Approximate values from a learned model for known or invented materials:

When Pt₂ZnV in Pmmn is calculated with ML-DFT (r2SCAN), the mean sound speed is 2.67 km/s. We ran ML-DFT (r2SCAN) on TaTmB₄ in P6/mmm and found that its mean sound speed is 5.16 km/s. We ran ML-DFT (r2SCAN) on Al₂RuLa₄ in C2/m and found that its mean sound speed is 1.89 km/s. We ran ML-DFT (r2SCAN) on Al₄NiV₃ in P4/mmm and found that its mean sound speed is 4.61 km/s. We ran ML-DFT (r2SCAN) on Pt₁₁Yb₈ in P4₂/mnm and found that its mean sound speed is 1.91 km/s. We ran ML-DFT (r2SCAN) on BaCa2Sc9 in R-3m and found that its mean sound speed is 3.06 km/s. When ZrNbO4 in P-1 is calculated with ML-DFT (r2SCAN), the mean sound speed is 4.15 km/s. When SrPb2(BO3)2 in P-3 is calculated with ML-r2SCAN+rVV10, the mean sound speed is 2.01 km/s. We ran ML-r2SCAN+rVV10 on B₁₈H₁₂N₆RhS₄ in P1̄ and found that its mean sound speed is 2.83 km/s. When PtSr₈Se₂ in C2/m is calculated with ML-r2SCAN+rVV10, the mean sound speed is 1.78 km/s. We ran ML-r2SCAN+rVV10 on BiSbS3 in Pnma and found that its mean sound speed is 1.79 km/s. When Ba₂Ge₃O₉ in I23 is calculated with ML-DFT (r2SCAN), the mean sound speed is 2.90 km/s. When ScP in P6₃/mmc is calculated with ML-DFT (r2SCAN), the mean sound speed is 4.92 km/s. When CaFeSiO4 in Pnma is calculated with ML-r2SCAN+rVV10, the mean sound speed is 4.09 km/s. We ran ML-r2SCAN+rVV10 on Al₂Co₂Te₅ in P6₃/mmc and found that its mean sound speed is 2.08 km/s. We ran ML-DFT (r2SCAN) on SrSi₄Ni₂Sn₄Ir in R3m and found that its mean sound speed is 2.92 km/s. When MnSi in Amm2 is calculated with ML-DFT (r2SCAN), the mean sound speed is 4.58 km/s. We ran ML-r2SCAN+U on MoTi₃Bi₆O₁₈ in P1̄ and found that its mean sound speed is 2.76 km/s. We ran ML-DFT (r2SCAN) on Al₂ScClO₄ in P4̄ and found that its mean sound speed is 4.26 km/s. We ran ML-DFT (r2SCAN) on MnFe3Ge4 in Cm and found that its mean sound speed is 3.12 km/s. We ran ML-DFT (r2SCAN) on BiZnCa₂S in P4/mmm and found that its mean sound speed is 2.67 km/s. When Y₅O₄F₇ in C2 is calculated with ML-DFT (r2SCAN), the mean sound speed is 3.78 km/s. We ran ML-DFT (r2SCAN) on Au₂₅GaBa₁₃ in C2/c and found that its mean sound speed is 1.43 km/s. We ran ML-DFT (r2SCAN) on AgFe₃ in Pm3̄n and found that its mean sound speed is 2.78 km/s.